At the ML-r2SCAN level, a (10-1)-oriented surface of monoclinic BaAg2SiSe2S2 (C2, monoclinic) (from the bulk band edges) shows an ionization potential (IP) of 4.6 eV.
According to an ML model of a learned potential, amorphous silicon-tellurium-selenium (6 at.% Si, 77 at.% Te and 17 at.% Se) has a mass density of 5.3 g/cc.
According to ML-r2SCAN, orthorhombic Mg2ZnSe2Te (Cmc21, orthorhombic) (remark: without LO-TO splitting) has a highest-frequency Γ mode without LO–TO splitting of 291 cm-1.
According to ML-r2SCAN+rVV10, a-ITZO (In:Sn:Zn = 41:40:19) (remark: a learned potential made the glass) has a ΔE_form of -1.7 eV atom⁻¹.
At the ML-HSE06 level, BeGaAlTe4 (I-4) shows a predicted bandgap of 1.8 eV.
At the ML-r2SCAN level, orthorhombic RbBaTiTaO6 (Cmc21, orthorhombic) shows a predicted bandgap of 2.5 eV.
According to ML-HSE06 on a learned potential's paths, migration of the Sr vacancy in orthorhombic Ba2Sr3Zr5O15 (Fdd2, orthorhombic) (ion charge: 2, path: the easiest) has an E_m of 2.9 eV.
At the ML-r2SCAN+rVV10 level, Pb(001) on top of ThO2(110) (fluorite structure) (remark: this method failed a lab check) shows a work of interfacial separation per unit area of 0.6 J/m2.
According to ML-r2SCAN, monoclinic LiRaB3S6 (Cc, monoclinic) has a lattice contribution to the thermal conductivity at 300 K (directional average, single isotope per element, r2SCAN + BTE) of 0.7 W m-1 K-1.
At the ML-r2SCAN level, monoclinic Rb2Pb4Au (C2, monoclinic) shows a room-temperature resistivity of 115 uOhm cm.
At the ML-r2SCAN level, monoclinic Sr6BiSb2P (P21/c, monoclinic) shows a compression modulus of 30 GPa.
According to ML-r2SCAN+rVV10, the (20-3) surface of IrAsS4 (C2/m) has an ionization potential (IP) of 5.8 eV.
At the ML-r2SCAN level, Ba3CdTi2O8 (Ama2) shows a hole effective mass of 3.0 m_e.
According to ML-r2SCAN, triclinic Nb3V4Fe2 (P-1, triclinic) has a bare plasma frequency ω_pl of 2.7 eV.
At the ML-r2SCAN+rVV10 level, hexagonal Hf(0001) on top of β-CdUO4(010) (remark: this method failed a lab check) shows an interface separation energy of 3.8 J/m2.
At the ML-r2SCAN level, a dilute Nb solute in Hf (P63/mmc) shows an enthalpy of solution from the pure element of 0.6 eV.